All results below come from a machine-learned surrogate that estimates what the named method would give; none is a calculation or measurement. Some random noise has been added.

For the Pd-F pair (Pd_Al–F_i) in alpha-Al2O3 (R-3c), we find the estimated hybrid DFT (HSE06) binding energy Eb (neutral defects, energy released on pairing) to be 1.82 eV.
Estimated binding energy (cost of moving the two defects far apart, all species neutral) for 1L-MoTe$_{2}$ containing a single tantalum atom replacing Te and the niobium-on-Te substitution as nearest neighbours (estimated hybrid DFT (HSE06)): about 0.9 eV.
If estimated hybrid DFT (HSE06) is used for W on La's site next to interstitial F in hexagonal La2O3 (P-3m1), the resulting binding energy E_b (> 0 is attractive) for neutral pair from neutral constituents is 1.8 eV.
Going by estimated hybrid DFT (HSE06), the binding energy E_b (neutral defects, energy cost of separating the pair) for a vacancy of N next to Bi on B's site in h-BN (P63/mmc) should be 5.4 eV.
As for the Scᵢ-Sn_Si associate in β-silicon nitride (P6₃/m, no. 176), the binding energy (positive if they attract) (between neutral defects) with estimated hybrid DFT (HSE06) comes out at 0.6 eV.
Estimated hybrid DFT (HSE06) predicts the binding energy (positive means attraction) for neutral pair from neutral constituents for the (Ba(Y) + Nᵢ) complex in cubic yttrium oxide (#206) to be 0.9 eV.
In the case of the phosphorus-lithium pair (P_O–Li_i) in rutile titania (P4_2/mnm, no. 136), the binding energy (positive if they attract) (between neutral defects) from estimated hybrid DFT (HSE06) is about 1.7 eV.
Note on the V_{S}-Ga_{Mo} associate in molybdenite (MoS2) (P6_3/mmc): binding energy (positive if they attract) (between neutral defects) with estimated hybrid DFT (HSE06) is 2.00 eV.
For the binding energy (positive if they attract) (between neutral defects) of a defect pair of a substitutional tellurium dopant and a substitutional copper dopant in diamond (C), estimated hybrid DFT (HSE06) yields about 4.7 eV.
For Br_Se-Cuᵢ in cubic zinc monoselenide, the binding energy (energy cost of separating the pair) for neutral pair from neutral constituents expected from estimated hybrid DFT (HSE06) is 0.5 eV.
